Estimates from a network trained on simulations for known or invented materials.

With ML-r²SCAN, we obtain for PtZrSc (Pnma, #62) a states at Fermi level of 0.6 per eV per atom.

Calculations on UFrSe$_{2}$ (P6$_{3}$/mmc, #194) with ML-r2SCAN+rVV10 yield a volume of 35 Å³ per atom.

Calculations on V$_{3}$NaO$_{7}$ (Pmmn, #59) with ML-r2SCAN+U yield a largest atomic moment of 0.6 μB.

With ML-r²SCAN, we obtain for Zr4Pd4Ag (I4/mmm) a net magnetic moment of 0.00 μB per atom.

Calculations on Sn$_{2}$Nb$_{3}$TiC$_{2}$ (P3m1, #156) with ML-r²SCAN yield an absorption of a small sphere in water (400 to 700 nm) of 14 μm²/μm³.

Calculations on MnGdCsO$_{3}$ (Cmcm, #63) with ML-r2SCAN+U shifted to the HSE06 gap yield an onset of direct absorption at 1 per μm of 3.5 eV.

With ML-r2SCAN+U and HSE06, we obtain for V$_{2}$NbBiO$_{6}$ (R3, #146) a largest shear thickness coupling k2 of 13 %.

Calculations on Bi$_{3}$Al$_{2}$Cs$_{3}$ (Imma, #74) (at 300 kelvin) with ML-r2SCAN+rVV10 yield a lattice thermal conductivity (c) of 0.5 W/(m K).

Calculations on Rh$_{4}$La$_{2}$ScAs$_{3}$ (P$\bar{4}$m2, #115) with ML-r²SCAN yield a Poisson ratio of 0.36.

With ML-r²SCAN, we obtain for RhPd$_{7}$Ga$_{2}$CaBa (R$\bar{3}$m, #166) a permittivity at 633 nm (ε1) of -3.

Calculations on Si16H13ClO2 (P21) with ML-r2SCAN+rVV10 shifted to the HSE06 gap yield a birefringence at long wavelengths of 0.14.

With ML-r²SCAN, we obtain for Co$_{8}$Y$_{3}$La (R3m, #160) a hydrostatic bulk modulus of 107 GPa.

Calculations on Ga$_{3}$LaTe$_{4}$ (P4/mmm, #123) with ML-r²SCAN yield a reflectance (550 nm) of 46 %.

Calculations on ScIrPd4Zn2 (P63mc) with ML-r²SCAN yield a resistivity times mean free path along worst axis of 22 ×10⁻¹⁶ Ω m².

Calculations on Dy$_{7}$K$_{2}$CCl$_{18}$ (R$\bar{3}$, #148) with ML-r2SCAN+rVV10 yield a hydrostatic bulk modulus of 25 GPa.

With ML-r²SCAN, we obtain for Ir$_{6}$ScSi$_{4}$ (P$\bar{6}$m2, #187) a permittivity at 633 nm (ε2) of 19.